amorphous Si-Mg-Ti-O-N (cation ratio Si:Mg:Ti = 67:29:4, N/(N+O) = 0.18) was studied in ML-r2SCAN (remark: a learned potential made the glass), where its formation energy per atom (ΔEf) equals -2.55 eV/atom.

Within ML-r²SCAN+D3, amorphous Ge21Sb9Se56S14 (remark: a learned potential made the glass) is found to have a formation energy per atom (ΔEf) of -0.17 eV/atom.

amorphous Si59La36Ti5 oxynitride with 35% N was studied in ML-r2SCAN (remark: a learned potential made the glass), where its formation energy per atom (ΔEf) equals -2.55 eV/atom.

Within ML-r2SCAN, amorphous Si0.51La0.39Mg0.1Ox (remark: a learned potential made the glass) is found to have a formation energy per atom (ΔEf) of -3.28 eV/atom.

amorphous Ge–As–Se (16 at.% Ge, 24 at.% As and 60 at.% Se) was studied in ML-r²SCAN+D3 (remark: a learned potential made the glass), where its formation energy per atom (ΔEf) equals -0.09 eV/atom.

amorphous Te0.52Al0.36La0.12Ox was studied in ML-r2SCAN (remark: a learned potential made the glass), where its formation energy per atom (ΔEf) equals -2.24 eV/atom.

amorphous Si-La-Sc-O-N (cation ratio Si:La:Sc = 49:42:9, N/(N+O) = 0.08) was studied in ML-r2SCAN (remark: a learned potential made the glass), where its formation energy per atom (ΔEf) equals -3.22 eV/atom.

amorphous Si0.61Ta0.27La0.12Ox was studied in ML-r2SCAN (remark: a learned potential made the glass), where its formation energy per atom (ΔEf) equals -3.03 eV/atom.

Within ML-r²SCAN+D3, amorphous Si–As–S (38 at.% Si, 25 at.% As and 37 at.% S) (remark: a learned potential made the glass) is found to have a formation energy per atom (ΔEf) of -0.28 eV/atom.

Within ML-r2SCAN, amorphous As57Y22Ti10La11 oxynitride with 31% N (remark: a learned potential made the glass) is found to have a formation energy per atom (ΔEf) of -2.11 eV/atom.

amorphous As55Si11Te34 was studied in ML-r²SCAN+D3 (remark: a learned potential made the glass), where its formation energy per atom (ΔEf) equals 0.09 eV/atom.

Within ML-r²SCAN+D3, amorphous Ge30Sb16Se54 (remark: a learned potential made the glass) is found to have a formation energy per atom (ΔEf) of -0.14 eV/atom.